ML-r²SCAN+rVV10 predicts that CoAl(110) on AlN(10−10) (wurtzite structure) has a metal–substrate distance of 2.05 Å. ML-r²SCAN+rVV10 predicts that Cu$_3$Au(111) in contact with CoSi(001) has a metal–substrate distance of 1.92 Å. ML-r²SCAN+rVV10 predicts that Ni(001) in contact with C54-type TiSi$_2$(010) has a metal–substrate distance of 1.41 Å. ML-r²SCAN+rVV10 predicts that Ag(111) in contact with NiSi(011) has a metal–substrate distance of 1.91 Å. ML-r²SCAN+rVV10 gives Pd(111) on TiAl-ended Ti3AlC(001) (antiperovskite structure) a metal–substrate distance of 2.03 Å. ML-r²SCAN+rVV10 gives Pd(111) in contact with Ta$_2$C(01−11) a metal–substrate distance of 2.11 Å. ML-r²SCAN+rVV10 predicts that Al(001) on YF3(111) (β-YF3 structure) has a metal–substrate distance of 1.81 Å. ML-r²SCAN+rVV10 gives NiAl(110) on BN(0001) (layered boron nitride structure) a metal–substrate distance of 3.62 Å. ML-r²SCAN+rVV10 gives Pd(111) in contact with ScN(001) a metal–substrate distance of 2.29 Å. ML-r²SCAN+rVV10 predicts that Pd(111) in contact with Ni$_2$B(101) has a metal–substrate distance of 1.75 Å. ML-r²SCAN+rVV10 predicts that Cu(001) in contact with CaSnO$_3$(001) has a metal–substrate distance of 1.46 Å. ML-r²SCAN+rVV10 predicts that NiAl(110) in contact with rutile-type TiO$_2$(100) has a metal–substrate distance of 1.69 Å.